Estimates, from a fitted model

For each compound: ML-estimated Debye temperature θ_D [kelvin]; ML-estimated formation enthalpy [eV per atom]
PIn2 | 213, -0.19
HfPt2 | 243, -1.07
cobalt copper oxide (Co2Cu2O7) | 403, -0.79
Ni9Al2Si8H8O32 | 641, -2.17
Ti3Y intermetallic [Pm-3n, no. 223] | 342, -0.03
samarium iron silicide (SmFe3Si3) | 480, -0.54
BaCoGeAs2 | 254, -0.64
Nb3Co2 intermetallic | 369, -0.12
magnesium cadmium selenide (MgCdSe2) | 211, -1.08
barium calcium hafnium oxide (Ba3CaHfO6) | 338, -3.35
rubidium iron telluride (Rb2FeTe2) [Ibam, no. 72] | 135, -0.84
TbAs2Sn2 | 236, -0.66
silver dysprosium sulfide (AgDyS2) | 224, -1.52
barium zinc indium sulfide (BaZn2InS4) | 268, -1.27
K2InH2Br5O | 140, -1.37
niobium indium antimonide (Nb2InSb3) | 289, -0.33